{"formula": "amorphous As₁₉Ga₈₁", "xc": "ML-HSE06", "remark": "a learned potential made the glass", "estimated band gap E_g excluding band-tail states [eV]": 1.91}